# Values estimated by a neural network (not simulated directly)

ML-r²SCAN+rVV10 with HSE06 band edges gives monolayer BiOBr on NbS2 (remark: this method failed a lab check) a Schottky barrier to the conduction band of 1.37 eV.
ML-r²SCAN+rVV10 with HSE06 band edges gives the Rh(110)/1L-ZrSe2 contact (remark: this method failed a lab check) a Schottky barrier to the conduction band of 0.43 eV.
ML-r²SCAN+rVV10 with HSE06 band edges predicts that the Co(10-10)/1L-MoS2 contact (remark: this method failed a lab check) has a Schottky barrier to the conduction band of 0.68 eV.
ML-r²SCAN+rVV10 with HSE06 band edges predicts that the TiTe2/1L-HfSe2 contact (remark: this method failed a lab check) has a Schottky barrier to the conduction band of 0.31 eV.